Estimates, from a fitted model

For each compound: ML-estimated compression modulus [GPa]; ML-estimated Debye characteristic temperature [kelvin]
monoclinic SmYO₃ (C2/m): 151 433
Bi2Ir2S7: 70 244
LiVSrO₄: 66 422
ZnWSe₄: 30.5 184
tetragonal Cd₂MgCu₂(BiS₄)₂ (I4/mmm): 54 232
Mn₀.₁Zn₀.₉Se: 64 256
Ti₃As₄: 105 383
Ge2CuSm2: 86 321